Estimates for ideal, clean interfaces

Compound, Theory, Remark, Work of separation [J m⁻²]
F-43m ScPtSb(110) on Fd-3m MgSc2S4(110), ML-r²SCAN+rVV10, -, 0.94
Fd-3m LuIr2(100) on F-43m NbFeSb(100), ML-r²SCAN+rVV10, this method failed a lab check: work of separation, 3.38
CoGe(001) on a LiF(100) substrate, ML-r²SCAN+rVV10, this method failed a lab check: work of separation, 0.8
Ag₂O(110) on a RuGa₂(111) substrate, ML-r²SCAN+rVV10, -, 2.46
Ti₃AlC₂(0001) on a MgSiAs₂(100) substrate, ML-r²SCAN+rVV10, this method failed a lab check: work of separation, 3.47
P63/mmc Sr(0001) on R-3m RbLuO2(10-14), ML-r²SCAN+rVV10, this method failed a lab check: work of separation, 0.48
F-43m AgI(110) on Pnma La2TiO5(100), ML-r²SCAN+rVV10, -, 0.63
TaB(001) on a Hf₂Te(001) substrate, ML-r²SCAN+rVV10, -, 2.36
ZnSnP₂(110) on a KMgH₃(110) substrate, ML-r²SCAN+rVV10, -, 1.09
Pnma MoGe2(001) on Cmcm Fe3Al2Si4(010), ML-r²SCAN+rVV10, -, 3.19
HoRh(110) on a BaSiO₃(001) substrate, ML-r²SCAN+rVV10, this method failed a lab check: work of separation, 1.26
WC(10-10) on a Pd₄Se(110) substrate, ML-r²SCAN+rVV10, -, 3.52